Properties predicted by machine learning for known or invented materials (not calculations):

Calculations on Ba3ZnPdO6 (Pmc21) (T = 300 K) with ML-r²SCAN yield a lattice thermal diffusivity (D_lat) of 1.23 mm²/s.
With ML-r²SCAN, we obtain for SrNd2ZrO6 (R3) (T = 300 K) a lattice thermal diffusivity (D_lat) of 2.69 mm²/s.
With ML-r²SCAN, we obtain for YWN3 (Ama2) (at 300 K) a lattice thermal diffusivity (D_lat) of 2.91 mm²/s.
With ML-r2SCAN+rVV10, we obtain for Sr5Sb2O2 (P4/mmm) (at 300 K) a lattice thermal diffusivity (D_lat) of 2.00 mm²/s.
With ML-r²SCAN, we obtain for C13H9ClOS (P21) (at 300 K) a lattice thermal diffusivity (D_lat) of 0.85 mm²/s.
With ML-r²SCAN, we obtain for CuW2SbO8 (C2/c) (T = 300 K) a lattice thermal diffusivity (D_lat) of 0.68 mm²/s.
Calculations on Sr2YScO5 (Cmc21) (T = 300 K) with ML-r2SCAN+U yield a lattice thermal diffusivity (D_lat) of 1.80 mm²/s.
Calculations on Na3La3US8 (R-3m) (T = 300 K) with ML-r2SCAN+rVV10 yield a lattice thermal diffusivity (D_lat) of 1.33 mm²/s.
Calculations on Sr6PtRu2O12Cl2 (P-3m1) (T = 300 K) with ML-r²SCAN yield a lattice thermal diffusivity (D_lat) of 0.69 mm²/s.
With ML-r²SCAN, we obtain for Nd4NTe3Cl3 (P63mc) (T = 300 K) a lattice thermal diffusivity (D_lat) of 0.51 mm²/s.
With ML-r²SCAN, we obtain for C8H9NO (P-1) (at 300 K) a lattice thermal diffusivity (D_lat) of 1.29 mm²/s.
Calculations on Be2Cd4Sn3Ge3P12 (I-4) (T = 300 K) with ML-r²SCAN yield a lattice thermal diffusivity (D_lat) of 7.8 mm²/s.